Estimated by a model fitted to DFT

Cmcm NiB(111) on Pm-3m ThTe(110); estimated r²SCAN+rVV10; work of separation: 2.5 J m⁻²
Fm-3m Co(110) on Pnma ScAlO3(100); estimated r²SCAN+rVV10 (remark: this method failed a lab check: work of separation); work of separation: 2 J m⁻²
Ti6O(0001) (P-31c) on top of magnesium germanium arsenide (001) (I-42d); estimated r²SCAN+rVV10 (remark: this method failed a lab check: work of separation); work of separation: 2.8 J m⁻²
scandium diboride (10-11) (P6/mmm) on top of PtIn2(111) (Fm-3m); estimated r²SCAN+rVV10; work of separation: 1.8 J m⁻²
nickel diantimonide (010) (Pnnm) on top of Hf3AlN(021) (Cmcm); estimated r²SCAN+rVV10; work of separation: 2.4 J m⁻²
AuZn(100) (Pm-3m) on top of Cu2HgSiTe4(001) (I-42m); estimated r²SCAN+rVV10 (remark: this method failed a lab check: work of separation); work of separation: 1.2 J m⁻²
SrHg(111) (Pm-3m) on top of lanthanum indate (110) (Pnma); estimated r²SCAN+rVV10 (remark: this method failed a lab check: work of separation); work of separation: 1.6 J m⁻²
I4/mcm W2B(001) on I4/mmm TiGa3(001); estimated r²SCAN+rVV10; work of separation: 5.4 J m⁻²
barium trisulfide (100) (P-421m) on top of RbHoS2(0001) (R-3m); estimated r²SCAN+rVV10; work of separation: 0.4 J m⁻²
lead(111) (Fm-3m) on top of cadmium sulfide (10-10) (P63mc); estimated r²SCAN+rVV10 (remark: this method failed a lab check: work of separation); work of separation: 0.6 J m⁻²
tantalum carbide (100) (Fm-3m) on top of YZn(100) (Pm-3m); estimated r²SCAN+rVV10; work of separation: 2.7 J m⁻²
titanium aluminide (001) (P4/mmm) on top of hafnium oxide (110) (Fm-3m); estimated r²SCAN+rVV10 (remark: this method failed a lab check: work of separation); work of separation: 2.6 J m⁻²
indium(110) (I4/mmm) on top of scandium disilicate (010) (C2/m); estimated r²SCAN+rVV10 (remark: this method failed a lab check: work of separation); work of separation: 0.7 J m⁻²
MgPd(111) (Pm-3m) on top of Zr2InN(0001) (P63/mmc); estimated r²SCAN+rVV10; work of separation: 3.5 J m⁻²
F-43m GaSb(110) on I-42d CuGaS2(110); estimated r²SCAN+rVV10; work of separation: 0.5 J m⁻²
Cu3Au(111) on SiO2(101) (α-cristobalite structure); estimated r²SCAN+rVV10 (remark: this method failed a lab check: a work of adhesion's change between two substrates); work of separation: 0.3 J m⁻²